| Crystal | Method | Remark | Electron barrier from the first layer into the second [eV] |
|---|---|---|---|
| NaTa0.5Sb0.5O3–LaAl0.25Lu0.75O3 heterointerface grown on SrSnO3(001) | an ML model of a dielectric-dependent hybrid + SOC | this method failed a lab check | 2.43 |